Estimates, from a fitted model

Columns: ML-estimated modulus of compression [GPa]; ML-estimated thermal conductivity [W m⁻¹ K⁻¹]; ML-estimated formation enthalpy [eV/atom]
Ti₃Tb₂Na₂O₁₀, 147 1.8 -3.29
Al₃NdK₉Te₃H₁₅, 21.2 1.3 -0.58
Li3ClO, 56 4.4 -2.08
Cd₀.₄₄Be₀.₅₆Te, 52 3.4 -0.43
GaCoYRe, 139 13 -0.38
Al₅₀O₂, 79 120 -0.17
Pd₅ScBa₃, 54 10 -0.67
NbSiOsCo, 253 6.4 -0.47
Ti₂Tb₂S₇, 88 1.0 -1.86
Zn₂CsBr₅, 12.9 0.52 -1.41
tetragonal NbPO (I4̄2d), 211 7.7 -1.72
Pr6Al2ZnPb6O25, 138 1.6 -2.39
KSe, 18.3 1.1 -1.10
Ba8Cu2.22Ge43.78, 53 7.1 -0.27
NdYO3, 149 2.5 -3.84
PbBiO₂F, 53 1.0 -1.59
Sc₂As₂PbO₉, 104 2.1 -2.37
Rh₀.₈₅Al₀.₁₅, 244 70 -0.29
Ti₈GeSi₅.₆P₁.₄, 147 12 -0.88
TiB0.788Hf1.182, 136 21 -0.45
Cr₂GeO₄, 133 3.6 -2.06
TeH, 10.8 3.0 0.08
AuCo, 169 45 0.10
Ti₀.₈₅V₀.₁₅, 105 14 0.01